Estimates, from a fitted model

# ML-estimated Debye temperature [K]; ML-estimated formation enthalpy [eV/atom]
Fe$_{0.82}$Ga$_{0.18}$: 404 -0.09
MgSnAs: 241 -0.37
LiCl$_{0.6}$F$_{0.4}$: 492 -2.53
Gd$_3$Sb: 194 -0.78
Li$_{0.95}$Eu$_{0.05}$: 267 -0.01
Sb$_{0.9}$Ir$_{0.1}$: 212 -0.16
Tb$_3$Co$_{2.92}$Nb$_{1.08}$: 218 -0.19
Y$_3$In$_4$Ag$_3$: 235 -0.48